Estimated by a model fitted to DFT

compound; symmetry; system; theory; result
HfZrO4; Pc; Hf occupying one Zr site paired with the F-on-O substitution at nearest-neighbour distance, an ordered alloy; ML-HSE06; binding energy at E_F = the conduction band's bottom 0.64 eV
germanium; -; Cd on the Ge site paired with a Ge vacancy carrying total charge +2; surrogate HSE06; migration energy 1.1 eV